Learned estimates of DFT results (not first-principles results)

We ran ML-r²SCAN on Ni$_{3}$Au$_{2}$Pd$_{3}$ (space group Immm, no. 71) and found that its plasma frequency is 5.16 eV.
When an Al-on-Ti substitution (AlTi) in sillenite-type Bi$_{12}$TiO$_{20}$ is calculated with ML-r2SCAN with HSE06 band edges (remark: further charges may be stable), the (1−/0) defect level above the top of the valence band is 0.49 eV.
When a (11$\bar{2}$0)-oriented surface of La$_{3}$Nb$_{2}$SnAuS$_{12}$ (space group P6$_{3}$, no. 173) is calculated with ML-r2SCAN+rVV10, the E$_{surf}$ is 0.73 J/m^2.
We ran ML-r2SCAN with HSE06 band edges on a P-on-Si substitution (PSi) in Cu$_{2}$TiSiSeS$_{3}$ (space group Cm, no. 8) (remark: further charges may be stable) and found that its (0/1+) defect level above the top of the valence band is 0.82 eV.
We ran ML-r²SCAN on BaPt$_{2}$N$_{2}$ (space group I4/mmm, no. 139) and found that its bulk resistivity at room temperature is 22.6 μΩ·cm.
We ran ML-r²SCAN on the gallium nitride (0001)–Mg$_{2}$Er interface and found that its interfacial energy γ is -1.16 J/m^2.
We ran ML-PBEsol on a (301)-oriented surface of CdTi$_{7}$Ta$_{8}$C$_{16}$ (space group P$\bar{1}$, no. 2) and found that its E$_{surf}$ is 1.62 J/m^2.
When the junction between Zn$_{0.125}$Cd$_{0.875}$S$_{0.1875}$Se$_{0.5}$Te$_{0.3125}$ and aluminum arsenide, coherently strained to (110)-oriented InP is calculated with ML-HSE06 with spin–orbit coupling (remark: this method failed a lab check), the valence band offset of Zn$_{0.125}$Cd$_{0.875}$S$_{0.1875}$Se$_{0.5}$Te$_{0.3125}$ with respect to AlAs is -0.04 eV.
When interstitial H in YN (space group F-43m) is calculated with ML-r2SCAN with HSE06 band edges (remark: further charges may be stable), the (0/1+) defect level above the top of the valence band is 2.42 eV.
We ran ML-r2SCAN+rVV10 on amorphous cobalt-silicon-nitrogen-hydrogen (18 at.% Co, 22 at.% Si, 20 at.% N and 40 at.% H, ρ = 2.526 g/cm³) (remark: a learned potential made the glass) and found that its Young's modulus of elasticity is 168 GPa.
When amorphous Al0.6Zr0.4O1.7 on GaAs is calculated with ML-r2SCAN with hybrid band edges (remark: a learned potential made the glass; this method failed a lab check), the conduction band offset of Al$_{0.6}$Zr$_{0.4}$O$_{1.7}$ with respect to GaAs is 2.05 eV.
We ran ML-r2SCAN+rVV10 on Cr$_{7}$Te$_{8}$ (space group C2/m, no. 12) and found that its compression modulus is 57 GPa.
When monolayer MoSSe (S side down) on ZrC(100) is calculated with ML-r2SCAN+rVV10 with HSE06 band edges (remark: this method failed a lab check), the Schottky barrier to the conduction band is 0.13 eV.
We ran ML-r²SCAN on a dilute Sn solute in Ti (space group P63/mmc) and found that its solution energy relative to the elemental solute is -1.10 eV.
We ran ML-r2SCAN with HSE06's shift on amorphous arsenic-selenium-sulfur (18 at.% As, 60 at.% Se and 22 at.% S) (remark: a learned potential made the glass; this method failed a lab check) and found that its estimated optical band gap E$_{g}$ from the Tauc plot is 1.64 eV.
We ran ML-r2SCAN+rVV10 on amorphous arsenic-selenium (54 at.% As and 46 at.% Se) (remark: a learned potential made the glass) and found that its Young's modulus of elasticity is 16.5 GPa.
We ran ML-r2SCAN+rVV10 on amorphous gallium-silicon-arsenic-tellurium (15 at.% Ga, 7 at.% Si, 25 at.% As and 53 at.% Te) (remark: a learned potential made the glass) and found that its Young's modulus of elasticity is 22.8 GPa.
When Zn$_{3}$Al$_{3}$As$_{2}$PSe$_{3}$ (space group Cm, no. 8) is calculated with an ML model of an optimally tuned hybrid with spin-orbit coupling, the estimated E$_{gap}$ is 2.81 eV.
We ran ML-r²SCAN on the beryllium telluride (110)–gadolinium disilicide interface and found that its interfacial energy γ is -0.41 J/m^2.
When a (001)-oriented surface of Nb$_{8}$CuBi$_{6}$Pt$_{3}$ (space group C2/m, no. 12) is calculated with ML-BEEF-vdW, on RPBE's structures, the CO adsorption energy (BEEF-vdW) is -0.54 eV.
We ran ML-r2SCAN+rVV10 on NdYB2TeC2Se (space group P1) and found that its ΔE$_{f}$ is -0.98 eV per atom.
We ran ML-r2SCAN+rVV10 on 1L-α-In$_{2}$Se$_{3}$ (octahedral indium down) on a nickel disilicide (110) electrode and found that its ideal work of separation (unrelaxed) is 0.71 J/m^2.
When copper germanium telluride (101) [Imm2]/scandium monoselenide (100) [Fm$\bar{3}$m] is calculated with ML-r2SCAN+rVV10 (remark: this method failed a lab check), the W$_{sep}$ is 1.08 J/m^2.
We ran ML-r²SCAN on Zr$_{6}$Rh$_{2}$Si (space group P$\bar{6}$2m, no. 189) and found that its plasma frequency is 2.98 eV.